Estimated by a model fitted to DFT

orthorhombic Nb$_2$B$_3$ (010) on top of tetragonal BaS$_3$ (100) by ML-predicted r2SCAN+rVV10 (remark: this method failed a lab check: work of separation) -> ideal work of separation 2.9 J m⁻²
R-3m BaSiF6(10-10) on P42/mmc PtS(001) by ML-predicted r2SCAN+rVV10 -> ideal work of separation 0.37 J m⁻²
orthorhombic HfSi (210) on top of trigonal CaMg$_2$As$_2$ (0001) by ML-predicted r2SCAN+rVV10 (remark: this method failed a lab check: work of separation) -> ideal work of separation 1.1 J m⁻²
tetragonal Sr$_2$ZnN$_2$ (110) on top of tetragonal ZnSiAs$_2$ (101) by ML-predicted r2SCAN+rVV10 -> ideal work of separation 0.87 J m⁻²
cubic CdTe (111)B on top of orthorhombic BaCl$_2$ (001) by ML-predicted r2SCAN+rVV10 -> ideal work of separation 0.49 J m⁻²
P-3m1 PtTe2(0001) on P21/m NbSe3(10-1) by ML-predicted r2SCAN+rVV10 -> ideal work of separation 0.29 J m⁻²
tetragonal CuMnAs (100) on top of orthorhombic ScGe (010) by ML-predicted r2SCAN+rVV10 -> ideal work of separation 1.93 J m⁻²
tetragonal Ba$_2$Nb$_5$O$_9$ (001) on top of orthorhombic CaTi$_2$O$_4$ (021) by ML-predicted r2SCAN+rVV10 -> ideal work of separation 2.18 J m⁻²
monoclinic LuNbO$_4$ (010) on top of orthorhombic ZnSiN$_2$ (010) by ML-predicted r2SCAN+rVV10 -> ideal work of separation 2.65 J m⁻²
B2 TiRe (100) on top of hexagonal V$_2$AlC (10$\bar{1}$0) by ML-predicted r2SCAN+rVV10 -> ideal work of separation 3.34 J m⁻²
anti-ThCr2Si2-type Gd$_2$BiO$_2$ (103) on top of tetragonal InGaP$_2$ (100) [zincblende (110)] by ML-predicted r2SCAN+rVV10 (remark: this method failed a lab check: work of separation) -> ideal work of separation 0.89 J m⁻²
cubic CdSe (111)A on top of tetragonal MnO$_2$ (100) by ML-predicted r2SCAN+rVV10 -> ideal work of separation 0.75 J m⁻²